ML estimates for materials that may not exist

Rh (111) deposited on monazite-structured LaPO4 (010) by ML-r2SCAN+rVV10 with HSE06 band edges -> electron barrier 3.99 eV
Pb (001) deposited on TiO2 (101) (anatase type) by ML-r2SCAN+rVV10 with HSE06 band edges -> electron barrier 0.18 eV
V(110) on YAlO3(010) (orthorhombic perovskite structure) by ML-r2SCAN+rVV10 with HSE06 band edges -> electron barrier 3.25 eV
Rh(001) on ZrO2(001) (tetragonal zirconia structure) by ML-r2SCAN+rVV10 with HSE06 band edges -> electron barrier 1.82 eV